Estimates from a network trained on simulations for real and hypothetical materials.

ML-r²SCAN gives Nb<sub>2</sub>BeZr<sub>2</sub>LaGe<sub>4</sub> (I4/mmm, tetragonal) a free-carrier plasma frequency of 2.90 eV.